Estimated by a model fitted to DFT

| Crystal | Symmetry | Case | Method | Remark | Result |
|---|---|---|---|---|---|
| monoclinic HfO2 | P21/c | arsenic replacing an oxygen atom next to lithium replacing a hafnium atom | surrogate HSE06 | shallow levels aren't counted | +6/+4 thermodynamic level (from VBM) 0.72 eV |
| wurtzite GaN | P63mc | substitutional B on the Ga sublattice next to Si at a N site | estimated HSE06 | shallow levels aren't counted | transition level above valence band (0/-1) 1.7 eV |
| diamond cubic Si | Fd-3m | Zn substituting for Si and one Au atom in place of a host Si atom side by side | ML-predicted HSE06 | shallow levels aren't counted | position of the -1/-2 level above the VBM 1.11 eV |
| theta-Al2O3 | - | interstitial Cr next to interstitial N | ML-predicted HSE06 | shallow levels aren't counted | transition level above valence band (+3/+2) 0.77 eV |
| alpha-quartz SiO2 | - | Y_Si substitution next to a carbon atom at an interstitial site | estimated HSE06 | shallow levels aren't counted | transition level above valence band (-1/-3) 6.5 eV |
| zinc-blende AlAs | F-43m | Se on As's site next to interstitial vanadium (V, which isn't a vacancy) | surrogate HSE06 | shallow levels aren't counted | transition level ε(2+/+) measured from the VBM 1.24 eV |
| 4H-SiC | P63mc | Cr_i-O_i pair | ML-HSE06 | shallow levels aren't counted | transition level above valence band (0/-1) 2.37 eV |
| bixbyite In2O3 | Ia-3 | Ag_In-Hf_In complex | ML-estimated HSE06 | shallow levels aren't counted | ε(+1/0) − E_V 0.78 eV |
| beta-Ga2O3 | C2/m | single Ti atom replacing Ga next to one Cr atom in an interstitial position | ML-predicted HSE06 | shallow levels aren't counted | transition level above valence band (+1/0) 3.89 eV |
| bulk hexagonal BN | - | Mo_B-N_B pair | surrogate HSE06 | shallow levels aren't counted | thermodynamic charge transition level (0/-1) from the valence band 4.13 eV |
| orthorhombic Si2N2O | - | Mo_Si substitution next to a N vacancy | surrogate HSE06 | shallow levels aren't counted | ε(0/-1) referenced to the valence band edge 3.69 eV |
| In0.5Ga0.5As, with In and Ga in alternate (001) planes (the real alloy is mostly random) | - | Li_i interstitial beside tantalum at an indium site | estimated HSE06 | shallow levels aren't counted | (+3/+2) level measured from the valence band maximum 0.05 eV |